{"formula": "HfCdB", "sg": "P3̄m1", "case": "(0001) face", "xc": "an ML model of the study of adsorption in HSE06 (starting from r²SCAN's structures)", "adsorption energy of S by HSE06 [eV]": -0.35}
{"formula": "Nb₄AuIn", "sg": "Cmmm", "xc": "ML-r2SCAN", "bulk modulus [GPa]": 164}
{"formula": "Sc₆WO₁₂", "sg": "R3̄", "case": "vanadium on the W site, growth conditions most conducive to defect formation", "xc": "ML-r²SCAN with HSE06 band edges", "remark": "further charges may be stable", "formation energy with Fermi level in mid gap [eV]": 0.80}
{"formula": "ScGa/4H-SiC(0001̄)", "xc": "ML-r2SCAN", "interface energy [J/m²]": 1.38}
{"formula": "Ca₅Sb₄", "sg": "C2/m", "xc": "ML-r2SCAN", "bulk modulus [GPa]": 37.6}
{"formula": "Er₃ZrNb₃N₆", "sg": "Cm", "xc": "ML-r²SCAN, quasi-harmonic to first order", "mean linear thermal expansion at 300 K by r2SCAN [10⁻⁶/K]": 6.1}
{"formula": "Au2AlTa3S12", "sg": "P21/c", "xc": "ML-r2SCAN", "electronic permittivity by r2SCAN": 9.3}
{"formula": "1L GaSe supported on Ta₂Se", "xc": "ML-r²SCAN+rVV10 with HSE06 band edges", "remark": "this method failed a lab check", "electron barrier [eV]": 0.50}
{"formula": "amorphous Ge₀.₆₆B₀.₃₄O₁.₈₃", "xc": "ML-r2SCAN", "remark": "a learned potential made the glass", "static dielectric constant": 4.93}
{"formula": "Ca₆Au₅Sb", "sg": "Immm", "xc": "ML-r2SCAN", "estimated band gap [eV]": 0.00}
{"formula": "monolayer SnS on Tl(10-10)", "xc": "ML-r²SCAN+rVV10 with HSE06 band edges", "remark": "this method failed a lab check", "electron barrier [eV]": 0.66}
{"formula": "interface between V(110) and MgWO₄(010)", "xc": "ML-r²SCAN+rVV10 with HSE06 band edges", "electron barrier [eV]": 0.55}